Predictions of a model fitted to DFT for materials that may not exist (not simulated directly):

ML-HSE06 hybrid DFT run on Cu3Ru4O12 (space group R3m) finished: predicted energy band gap = 0.00 eV
ML-HSE06 hybrid DFT run on Mo2 Ni1 O9 Te1 (space group P2_1) finished: predicted energy band gap = 3.77 eV
ML-HSE06 hybrid DFT run on Al1 Dy2 Ga1 Li2 O7 (space group Immm) (remark: 4f levels left out) finished: predicted energy band gap = 5.04 eV
ML-HSE06 hybrid DFT run on F3 Np2 O4 S5 Tl3 (space group C2) finished: predicted energy band gap = 2.12 eV
ML-HSE06 hybrid DFT run on Cd1 Cl2 O2 (space group C2/m) finished: predicted energy band gap = 4.62 eV
ML-HSE06 hybrid DFT run on Mn2TlH9C15N4O9 (space group C2/m) finished: predicted energy band gap = 3.15 eV
ML-GW (G0W0@r2SCAN) run on Ca1 Ge2 P2 (space group P4_2mc) finished: predicted energy band gap = 1.21 eV
ML-HSE06 hybrid DFT run on O11 Pa2 S2 (space group Imm2) finished: predicted energy band gap = 4.51 eV
ML-DD-r2SCANH run on Ca1 F4 Pd1 (space group P4_2/nmc) finished: predicted energy band gap = 5.54 eV
ML-HSE06 hybrid DFT run on La2 Mn1 Pd3 Pt6 Sb4 Zn2 (space group Cm) finished: predicted energy band gap = 0.00 eV
ML-HSE06 hybrid DFT run on Br4 I2 Rb2 Re1 (space group I4/m) finished: predicted energy band gap = 2.42 eV
ML-HSE06 hybrid DFT run on MoSeF (space group C2) finished: predicted energy band gap = 1.56 eV
ML-HSE06 hybrid DFT run on Cs1 K1 Lu4 O8 Zn1 (space group Cmc2_1) finished: predicted energy band gap = 4.66 eV
ML-HSE06 hybrid DFT run on Ge7 Se16 Zr1 (space group Fmmm) finished: predicted energy band gap = 0.97 eV
ML-HSE06 hybrid DFT run on GaZr4Ge2SbO16 (space group Pmma) finished: predicted energy band gap = 3.59 eV
ML-HSE06 hybrid DFT run on B15 Cl1 F2 O27 Pb6 (space group P-4) finished: predicted energy band gap = 5.11 eV
ML-HSE06 hybrid DFT run on Br18 Pu3 Sn1 Tl3 V2 (space group P312) finished: predicted energy band gap = 2.56 eV
ML-HSE06 hybrid DFT run on Br6 Mg1 Na2 (space group C2/m) finished: predicted energy band gap = 2.64 eV
ML-HSE06 hybrid DFT run on Ba1 O5 S5 W3 (space group P-1) finished: predicted energy band gap = 2.04 eV
ML-HSE06 hybrid DFT run on Mg1 O2 S2 Sb2 (space group P4_2/mbc) finished: predicted energy band gap = 1.45 eV
ML-HSE06 hybrid DFT run on Ba8Sr4Gd3Al6Ga3O30 (space group P-1) finished: predicted energy band gap = 5.48 eV
ML-DD-r2SCANH with spin-orbit coupling run on BaLi2Ga2CoGeS8 (space group P1) finished: predicted energy band gap = 3.60 eV
ML-DD-RSH-CAM with spin-orbit coupling run on Ag16 In16 S35 Te5 Zn8 (space group C222_1) finished: predicted energy band gap = 1.75 eV
ML-G0W0 with spin-orbit coupling run on Cd1 Cr4 Mn1 S8 (space group F-43m) finished: predicted energy band gap = 1.99 eV